At the ML-r2SCAN+rVV10 with HSE06 band edges level, P63/mmc Pt2B(0001) on P63mc AlN(10-10) (remark: this method failed a lab check) shows an electron injection barrier of 3.27 eV.
According to ML-r2SCAN+rVV10 with HSE06 band edges, Im-3m Ta(110) on P4/nmm WO3(001) (remark: this method failed a lab check) has an electron injection barrier of -1.00 eV.
According to ML-r2SCAN+rVV10 with HSE06 band edges, tetragonal Rb<sub>2</sub>HgO<sub>2</sub> (001) contacted by orthorhombic Cu<sub>2</sub>GeTe<sub>3</sub> (010) (remark: this method failed a lab check) has an electron injection barrier of 2.66 eV.
At the ML-r2SCAN+rVV10 with HSE06 band edges level, Pm-3m ScPt3(100) on I41/amd TbPO4(100) (remark: this method failed a lab check; 4f levels left out) shows an electron injection barrier of 3.56 eV.
According to ML-r2SCAN+rVV10 with HSE06 band edges, tetragonal CuGaTe<sub>2</sub> (110) contacted by marcasite-type NiSb<sub>2</sub> (010) (remark: this method failed a lab check) has an electron injection barrier of 0.86 eV.
According to ML-r2SCAN+rVV10 with HSE06 band edges, hexagonal InGaO<sub>3</sub> (0001) contacted by tetragonal Y<sub>2</sub>BiO<sub>2</sub> (101) (remark: this method failed a lab check) has an electron injection barrier of -0.39 eV.
At the ML-r2SCAN+rVV10 with HSE06 band edges level, tetragonal Bi<sub>2</sub>OS<sub>2</sub> (001) contacted by delafossite PtCoO<sub>2</sub> (01-12) (remark: this method failed a lab check) shows an electron injection barrier of -0.22 eV.
At the ML-r2SCAN+rVV10 with HSE06 band edges level, perovskite SrBiO<sub>3</sub> (10-1) contacted by orthorhombic ScSi (111) (remark: this method failed a lab check) shows an electron injection barrier of -0.17 eV.
At the ML-r2SCAN+rVV10 with HSE06 band edges level, trigonal Pr<sub>2</sub>O<sub>2</sub>S (01-11) contacted by cubic LuS (100) (remark: this method failed a lab check; 4f levels left out) shows an electron injection barrier of 0.40 eV.
According to ML-r2SCAN+rVV10 with HSE06 band edges, P-3m1 Zr5Te6(11-20) on Fddd Sc2S3(111) (remark: this method failed a lab check) has an electron injection barrier of 0.15 eV.
According to ML-r2SCAN+rVV10 with HSE06 band edges, cubic CdS (110) contacted by orthorhombic ZrGe<sub>2</sub> (010), lattice match 2 (remark: this method failed a lab check) has an electron injection barrier of 0.10 eV.
At the ML-r2SCAN+rVV10 with HSE06 band edges level, tetragonal K<sub>2</sub>PdCl<sub>4</sub> (100) contacted by rutile RuO<sub>2</sub> (100) (remark: this method failed a lab check) shows an electron injection barrier of 1.91 eV.
At the ML-r2SCAN+rVV10 with HSE06 band edges level, Pm-3m Sr3SnO(100) on Im-3 CoSb3(110) (remark: this method failed a lab check) shows an electron injection barrier of 0.67 eV.
According to ML-r2SCAN+rVV10 with HSE06 band edges, fergusonite PrNbO<sub>4</sub> (010) contacted by cubic Ca (111) (remark: this method failed a lab check; 4f levels left out) has an electron injection barrier of 0.46 eV.
At the ML-r2SCAN+rVV10 with HSE06 band edges level, orthorhombic Y<sub>3</sub>GaO<sub>6</sub> (110) contacted by tetragonal Ti<sub>3</sub>Ge (100) (remark: this method failed a lab check) shows an electron injection barrier of 1.20 eV.
According to ML-r2SCAN+rVV10 with HSE06 band edges, P-6m2 WC(11-20) on Pna21 MgSiN2(100), fit 2 (remark: this method failed a lab check) has an electron injection barrier of 2.69 eV.
At the ML-r2SCAN+rVV10 with HSE06 band edges level, cubic C (100) contacted by cubic PtAl (100) (remark: this method failed a lab check) shows an electron injection barrier of 4.40 eV.
At the ML-r2SCAN+rVV10 with HSE06 band edges level, monoclinic Ba<sub>2</sub>Bi<sub>2</sub>O<sub>5</sub> (100) contacted by monoclinic Ir<sub>4</sub>Si<sub>5</sub> (10-1) (remark: this method failed a lab check) shows an electron injection barrier of 0.52 eV.
According to ML-r2SCAN+rVV10 with HSE06 band edges, fluorite CaF<sub>2</sub> (110) contacted by MAX-phase Ti<sub>2</sub>AlN (0001) (remark: this method failed a lab check) has an electron injection barrier of 2.07 eV.
At the ML-r2SCAN+rVV10 with HSE06 band edges level, P-62m Pd2Si(0001) on Fm-3m LiCl(100) (remark: this method failed a lab check) shows an electron injection barrier of 3.90 eV.
At the ML-r2SCAN+rVV10 with HSE06 band edges level, eulytite-type Bi<sub>4</sub>Ge<sub>3</sub>O<sub>12</sub> (110) contacted by hexagonal NiAs (10-10) (remark: this method failed a lab check) shows an electron injection barrier of 1.93 eV.
According to ML-r2SCAN+rVV10 with HSE06 band edges, Fm-3m Ca(111) on F-43m GaP(111)A, fit 2 (remark: this method failed a lab check) has an electron injection barrier of 1.05 eV.
According to ML-r2SCAN+rVV10 with HSE06 band edges, trigonal Mg<sub>4</sub>Ta<sub>2</sub>O<sub>9</sub> (0001) contacted by tetragonal TiAl (101) (remark: this method failed a lab check) has an electron injection barrier of 1.63 eV.
According to ML-r2SCAN+rVV10 with HSE06 band edges, tetragonal Zr<sub>3</sub>GeO<sub>8</sub> (101) contacted by AlB2-type YSi<sub>2</sub> (11-20) (remark: this method failed a lab check) has an electron injection barrier of 1.45 eV.
According to ML-r2SCAN+rVV10 with HSE06 band edges, tetragonal InGaP<sub>2</sub> (100) [zincblende (110)] contacted by hexagonal V<sub>2</sub>AlC (0001) (remark: this method failed a lab check) has an electron injection barrier of 0.62 eV.
According to ML-r2SCAN+rVV10 with HSE06 band edges, α-ThSiO<sub>4</sub> (100) contacted by hexagonal PtSb (10-10) (remark: this method failed a lab check) has an electron injection barrier of 3.21 eV.
According to ML-r2SCAN+rVV10 with HSE06 band edges, tetragonal Ag<sub>4</sub>SiO<sub>4</sub> (101) contacted by orthorhombic PtSi (101) (remark: this method failed a lab check) has an electron injection barrier of 0.52 eV.
At the ML-r2SCAN+rVV10 with HSE06 band edges level, cubic NaBr (100) contacted by cubic TiC (100) (remark: this method failed a lab check) shows an electron injection barrier of 2.71 eV.
At the ML-r2SCAN+rVV10 with HSE06 band edges level, trigonal CaSb<sub>2</sub>O<sub>6</sub> (10-12) contacted by bcc W (100) (remark: this method failed a lab check) shows an electron injection barrier of 0.28 eV.
According to ML-r2SCAN+rVV10 with HSE06 band edges, hexagonal BN (0001) contacted by L12 VIr<sub>3</sub> (100) (remark: this method failed a lab check) has an electron injection barrier of 2.65 eV.
According to ML-r2SCAN+rVV10 with HSE06 band edges, P6/mmm LaCu2(10-10) on Fm-3m Ar(100) (remark: this method failed a lab check) has an electron injection barrier of 2.91 eV.
At the ML-r2SCAN+rVV10 with HSE06 band edges level, trigonal Nd<sub>2</sub>O<sub>2</sub>Se (0001) contacted by tetragonal FePd (100) (remark: this method failed a lab check; 4f levels left out) shows an electron injection barrier of 1.01 eV.